Surrogate-model predictions

1. V(110) on SnO2-ended BaSnO3(001) (cubic perovskite structure): surrogate r2SCAN+rVV10 (remark: this method failed a lab check: a work of adhesion's change between two substrates) interface separation energy 4.26 J m-2
2. TbMg(111)/SiTe2(0001): surrogate r2SCAN+rVV10 work of separation per unit area 2.81 J m-2